compound; space group; functional; result
CrAu₁₂Zn₃; #123; ML-r2SCAN meta-GGA; lowest principal unscreened plasma frequency 6.09 eV
Bi2CaPdO6; P21/c; ML-r2SCAN + spin-orbit coupling; r2SCAN band gap with spin-orbit coupling 1.21 eV
Mg3TaGaC; P4mm; ML-r2SCAN meta-GGA; density of states at the Fermi level 0.286 per eV per atom
Cu₂Pd₃Sn; #12; ML-r2SCAN meta-GGA; average volume per atom 14.6 Å³ per atom
Mg3Ni2Sn; Fd-3m; ML-r2SCAN meta-GGA; Fermi velocity vF (rms) 4.82 ×10⁵ m/s
Bi₃RhS₆; #12; ML-r2SCAN shifted to the HSE06 gap + spin-orbit coupling; long-wavelength Δn 0.41
Ba₂Sr₂V₆AgAu; #148; ML-r2SCAN meta-GGA; interband imaginary permittivity ε″ at 1 eV 28.7
Ac₃Np₂O₁₀; #12; ML-r2SCAN shifted to the HSE06 gap; long-wavelength Δn 0.189